Estimates for ideal, clean interfaces

1. hexagonal NbSe$_{2}$(0001)/hexagonal Ti(10$\bar{1}$1): surrogate r2SCAN+rVV10 work of separation 2.96 J/m²
2. R-3m KErS2(10-11) on Pnma PbBr2(101): surrogate r2SCAN+rVV10 work of separation 0.52 J/m²
3. Pd(111)/Al-ended Ti$_{3}$AlC$_{2}$(0001) interface: surrogate r2SCAN+rVV10 (remark: this method has passed no lab check, and failed one on pairs that react) work of separation 4.67 J/m²
4. cubic SrZrO$_{3}$(110)/SiO$_{2}$(001) [P4$_{1}$2$_{1}$2]: surrogate r2SCAN+rVV10 work of separation 2.87 J/m²
5. cubic Al(110)/rhombohedral BaNiF$_{6}$(10$\bar{1}$0): surrogate r2SCAN+rVV10 (remark: this method failed a lab check: work of separation) work of separation 2.43 J/m²
6. hexagonal ThNi$_{2}$(10$\bar{1}$1)/orthorhombic VB(001): surrogate r2SCAN+rVV10 work of separation 4.2 J/m²
7. rhombohedral Bi(0001)/tetragonal Nb$_{21}$S$_{8}$(110): surrogate r2SCAN+rVV10 work of separation 2.34 J/m²
8. cubic ZnAl$_{2}$O$_{4}$(100)/tetragonal BaTe$_{3}$(001): surrogate r2SCAN+rVV10 work of separation 1.2 J/m²
9. cubic Li$_{3}$Sb(111)/trigonal MgBr$_{2}$(0001): surrogate r2SCAN+rVV10 work of separation 0.26 J/m²
10. cubic SrTiO$_{3}$(100)/cubic SrF$_{2}$(110): surrogate r2SCAN+rVV10 work of separation 1.32 J/m²
11. hexagonal MoN(11$\bar{2}$0)/tetragonal Mg$_{2}$NF(101): surrogate r2SCAN+rVV10 (remark: this method failed a lab check: work of separation) work of separation 1.42 J/m²
12. cubic Ni$_{3}$Si(100)/cubic Pd(100): surrogate r2SCAN+rVV10 work of separation 4.62 J/m²
13. rhombohedral KErS$_{2}$(0001)/orthorhombic BaTiO$_{3}$(100): surrogate r2SCAN+rVV10 work of separation 0.59 J/m²
14. trigonal Mg$_{3}$Sb$_{2}$(0001)/hexagonal BeO(0001)A: surrogate r2SCAN+rVV10 work of separation 1.48 J/m²
15. hexagonal WC(10$\bar{1}$0)/tetragonal Mg$_{2}$NF(001): surrogate r2SCAN+rVV10 (remark: this method failed a lab check: work of separation) work of separation 1.38 J/m²
16. orthorhombic Co$_{2}$Si(101)/cubic Ag(100): surrogate r2SCAN+rVV10 work of separation 2.62 J/m²
17. Fd-3m LuIr2(111) on P-3m1 PdTe2(0001): surrogate r2SCAN+rVV10 work of separation 2.51 J/m²
18. cubic YRh$_{2}$(110)/monoclinic Cu$_{2}$SiSe$_{3}$(010): surrogate r2SCAN+rVV10 (remark: this method failed a lab check: work of separation) work of separation 2.64 J/m²
19. orthorhombic Ag$_{2}$GeS$_{3}$(100)/orthorhombic OsSb$_{2}$(101): surrogate r2SCAN+rVV10 work of separation 0.97 J/m²
20. rhombohedral B$_{13}$C$_{2}$(01$\bar{1}$5)/cubic SrZrO$_{3}$(100): surrogate r2SCAN+rVV10 (remark: this method failed a lab check: work of separation) work of separation 2.14 J/m²
21. tetragonal MgSiAs$_{2}$(001)/cubic BeTe(100): surrogate r2SCAN+rVV10 work of separation 1.56 J/m²
22. cubic NbRh$_{3}$(110)/cubic ZnS(110): surrogate r2SCAN+rVV10 (remark: this method failed a lab check: work of separation) work of separation 2.61 J/m²
23. tetragonal NbP(001)/tetragonal NbRu(110): surrogate r2SCAN+rVV10 work of separation 5.02 J/m²
24. tetragonal Sn(110)/monoclinic Ir$_{4}$Si$_{5}$(001): surrogate r2SCAN+rVV10 work of separation 2.13 J/m²
25. Li(110) on GaPO4(01−12) (berlinite structure): surrogate r2SCAN+rVV10 (remark: this method failed a lab check: a work of adhesion's change between two substrates) work of separation 2.36 J/m²
26. trigonal MgBe$_{2}$N$_{2}$(0001)/rhombohedral ZnTiO$_{3}$(0001): surrogate r2SCAN+rVV10 work of separation 1.88 J/m²
27. cubic ZnSe(100)/monoclinic La$_{2}$Si$_{2}$O$_{7}$(001): surrogate r2SCAN+rVV10 work of separation 0.74 J/m²
28. hexagonal NbSi$_{2}$(10$\bar{1}$0)/rhombohedral PtCoO$_{2}$(0001): surrogate r2SCAN+rVV10 work of separation 5.94 J/m²
29. Cmc21 WP2(010) on Pnma IrSi(101): surrogate r2SCAN+rVV10 work of separation 2.14 J/m²
30. cubic Cu(111)/cubic Nb$_{3}$Pt(111): surrogate r2SCAN+rVV10 work of separation 3.64 J/m²
31. orthorhombic OsP$_{2}$(001)/orthorhombic Sr$_{3}$As$_{4}$(010): surrogate r2SCAN+rVV10 work of separation 1.62 J/m²
32. hexagonal Cd(0001)/cubic Pd(100): surrogate r2SCAN+rVV10 work of separation 3.15 J/m²